Approximate values from a learned model for known or invented materials (not simulated directly):

| Compound | Symmetry | System | Functional | Remark | Result |
|---|---|---|---|---|---|
| Ir2Ni6O9 | P-31m | (2-1-12) surface plane | ML-DFT-r2SCAN | - | ionization energy 4.2 eV |
| a-Hf2P3 (ρ = 2.449 g/cm³) | - | - | ML-r2SCAN+rVV10 | a learned potential made the glass | formation energy -0.9 eV/atom |